Estimated by a model fitted to DFT

Within estimated r2SCAN+rVV10, I4/mmm In(110) on R-3m PdCoO2(01-15) is found to have a work of separation of 2.58 J/m².
Within estimated r2SCAN+rVV10, Fm-3m Cu(110) on P-3m1 TiS2(0001) (remark: this method failed a lab check: work of separation) is found to have a work of separation of 1.65 J/m².
Within estimated r2SCAN+rVV10, a VFeSb(100)/LaAsTe(001) stack is found to have a work of separation of 1.77 J/m².
a K₂UO₄(001)/Li₂CeN₂(0001) stack was studied in estimated r2SCAN+rVV10, where its work of separation equals 0.72 J/m².
Within estimated r2SCAN+rVV10, an AlB₂(101̄1)/KrF₂(101) stack (remark: this method failed a lab check: work of separation) is found to have a work of separation of 4.61 J/m².
Within estimated r2SCAN+rVV10, a VN(100)/YCo₅(101̄0) stack is found to have a work of separation of 2.46 J/m².
a Cu(100)/Te₂SO₇(010) stack was studied in estimated r2SCAN+rVV10 (remark: this method failed a lab check: work of separation), where its work of separation equals 0.38 J/m².
R-3m Al4C3(0001) on Fm-3m K2Te(110) was studied in estimated r2SCAN+rVV10, where its work of separation equals 0.4 J/m².